ML-DFT-r2SCAN gives VRuRhSn (F-43m) an interband ε2 (2 eV) of 28.6.
ML-DFT-r2SCAN predicts that the Gd-Pt compound Gd3Pt2 (C2/m, #12) has an interband ε2 (2 eV) of 15.8.
ML-DFT-r2SCAN gives GaLu6Mg4S2Sn2 (Immm, #71) an interband ε2 (2 eV) of 18.4.
ML-DFT-r2SCAN predicts that NpCoZn4 (P-62m) has an interband ε2 (2 eV) of 24.0.
ML-DFT-r2SCAN gives the Mg-Zn-Ag compound Mg5ZnAg (P21/c, #14) an interband ε2 (2 eV) of 18.0.
ML-DFT-r2SCAN predicts that the W-Ni-Ir compound W2Ni5Ir2 (P-1, #2) has an interband ε2 (2 eV) of 34.0.
ML-DFT-r2SCAN predicts that the Ca-Rh-Nb compound Ca4Rh2Nb (I-42d, #122) has an interband ε2 (2 eV) of 15.6.
ML-DFT-r2SCAN predicts that Ag3Cu9In4La8Si16 (P4/mmm, #123) has an interband ε2 (2 eV) of 21.9.
ML-DFT-r2SCAN gives the Ba-Rh-Zn-Co compound BaRh2ZnCo2 (Cmcm, #63) an interband ε2 (2 eV) of 22.0.
ML-r²SCAN+rVV10 predicts that Y6PdTe5 (yttrium palladium telluride) (C2/m, #12) has an interband ε2 (2 eV) of 5.30.
ML-DFT-r2SCAN predicts that the La-Pt-Mg compound LaPt3Mg3 (P21/m, #11) has an interband ε2 (2 eV) of 14.7.
ML-DFT-r2SCAN gives AsC2SbV4 (P-6m2, #187) an interband ε2 (2 eV) of 19.9.